Calculated results with some random noise added

alpha-Al2O3 (R-3c), nearest-neighbor pair of interstitial H and Ge substituting for Al | approximate HSE06 | 0/-1 thermodynamic level (from VBM): 5.78 eV
4H-SiC, complex of substitutional Mg on the Si site and a single O interstitial at nearest-neighbour separation | approximate HSE06 | transition level above valence band (0/-1): 1.2 eV
m-HfO2, Y substituting for Hf in the first coordination shell of Sc at a site normally held by Hf | approximate HSE06 | thermodynamic 0/-2 level above the valence band: 1.36 eV
diamond cubic Si, 1NN complex of one In atom in place of a host Si atom with an extra O atom between lattice sites | approximate HSE06 | +1/0 charge-state transition energy above the VBM: 0.13 eV
cubic Y2O3 (Ia-3), complex of a vacancy left by a missing Y atom and a single Ge atom replacing Y at nearest-neighbour separation | approximate HSE06 (remark: Ge_Y–v_Y(-4) may not be converged) | position of the -2/-4 level above the VBM: 5.2 eV